Machine-learning estimates, not calculations

Pm-3m ErMg (100) on a Pnma ZrGe (110) substrate | ML-r2SCAN+rVV10 | work of separation (WoS): 2.5 J/m2
Pm-3m ScPd3(100) on P63/mcm Hf5Ge3(10-10) | ML-r2SCAN+rVV10 | work of separation (WoS): 4.2 J/m2
P213 PdGa(110) on P-3m1 Ti2O(0001) | ML-r2SCAN+rVV10 | work of separation (WoS): 3.9 J/m2
Ti (0001) bonded to RhSi (001) (FeSi type) | ML-r2SCAN+rVV10 (remark: this method has passed no lab check, and failed one on pairs that react) | interfacial cleavage energy: 4.3 J/m2
Pm-3m ScAl3 (110) on a Cmc2_1 K2S3 (100) substrate | ML-r2SCAN+rVV10 (remark: this method failed a lab check: work of separation) | work of separation (WoS): 1.8 J/m2
CuPd (110) bonded to MgSiN2 (100) (β-NaFeO2 type) | ML-r2SCAN+rVV10 (remark: this method failed its lab check) | interfacial cleavage energy: 2.1 J/m2
P6_3/mmc PtSb (10-10) on a Fd-3m YPt2 (100) substrate | ML-r2SCAN+rVV10 | work of separation (WoS): 2.5 J/m2
Fm-3m VN (100) on a R-3m Bi (01-12) substrate | ML-r2SCAN+rVV10 | work of separation (WoS): 0.8 J/m2
P6_3/mmc Zr (10-11) on a R-3m NaScO2 (10-14) substrate | ML-r2SCAN+rVV10 (remark: this method failed a lab check: work of separation) | work of separation (WoS): 1.2 J/m2
Ta (110) bonded to WC-terminated W2C (110) (ζ-Fe2N type) | ML-r2SCAN+rVV10 (remark: this method has passed no lab check, and failed one on pairs that react) | interfacial cleavage energy: 5.2 J/m2
I-4 Zr3Te (110) on a Fm-3m GeTe (100) substrate | ML-r2SCAN+rVV10 (remark: this method failed a lab check: work of separation) | work of separation (WoS): 3.1 J/m2
Pm-3m CuAu3 (110) on a P6/mmm YSi2 (11-20) substrate | ML-r2SCAN+rVV10 | work of separation (WoS): 2.2 J/m2